According to ML-r2SCAN, MnPd2Rh (P4/mmm) has a plasma frequency of 5.12 eV.